Estimates, from a fitted model

# ML-estimated lattice constant a [nm]; ML-estimated volume per atom V₀ [Å³]; ML-estimated thermal conductivity [W/(m K)]; ML-estimated Debye temperature θ_D [kelvin]
B4.222C0.04N0.96 (R-3m, No. 166) 0.539 7.20 68 1400
SnSm3C (Pm-3m, No. 221) 0.489 24.9 9.9 300
RuMnO (P4/nmm, No. 129) 0.374 11.98 13.3 410
R-3 ZnPtSe3 0.70 21.2 2.73 220
AgCrTiO4 (P-3m1, No. 164) 0.570 11.54 1.96 430
I4/mmm ErSbO 0.386 20.2 13.8 220
Ga5HS8 (P6_3mc, No. 186) 0.63 20.8 2.29 280
NbSr3KO6 (R-3c, No. 167) 0.89 15.72 1.30 380
P63 Ce3CrFeS7 1.05 21.4 1.31 290
Re0.16Os0.84 (P6_3/mmc, No. 194) 0.295 14.05 71 470
GeRu2O4 (Fd-3m, No. 227) 0.86 10.76 7.7 440
P4/nmm NbGeS 0.356 16.68 10.4 440
Lu2DySi2 (I4/mmm, No. 139) 0.618 22.4 12.3 300
Al2Cu0.73Zn0.27O4 (Fd-3m, No. 227) 0.85 9.35 7.0 720
P213 Na3P3SbNO9 0.96 13.27 1.34 390
Ca0.05Sr0.95Fe2As2Sn0.015 (I4/mmm, No. 139) 0.396 19.08 2.47 260
I4/mcm ScCo9P4 0.86 11.59 3.08 470
P63/m Fe6Au5Se15F3 0.72 21.3 1.35 190
Sr2CuTe0.59W0.41O6 (I4/m, No. 87) 0.550 12.48 2.28 400
LuGe4Ru4 (I4_1/acd, No. 142) 0.85 15.73 6.3 340
Re3Cs2C12O18 (P6/mmm, No. 191) 0.82 16.28 3.23 240
Fm-3m HfSb0.016N0.784 0.594 12.92 14.5 410
Ca1.67Bi0.24F1.33 (Fm-3m, No. 225) 0.65 20.6 12.6 340
Pd2Mo (Fd-3m, No. 227) 0.413 14.65 41.5 360